Estimates, from a fitted model

Columns: ML-estimated volume per atom [Å³ per atom]; ML-estimated Debye temperature [kelvin]; ML-estimated thermal conductivity k [W/(m K)]
CdH$_4$C$_3$BrN$_3$O [Pbcn, no. 60] is 13.26 205 1.1
Ca$_2$V$_2$FeHO$_9$ [P2$_1$/m, no. 11] is 11.94 469 2.3
Zr$_2$Fe$_3$Si$_4$ is 13.84 548 6.3
AgP$_6$AsN$_4$O$_2$F$_6$ is 16.04 227 1.6
LiBS$_2$ is 15.86 426 9
CaBeF4 is 12.04 434 4.4
Os$_6$Cl$_2$O$_{11}$ is 12.46 349 12
CaSiH4Au2O8 is 11.24 319 2.0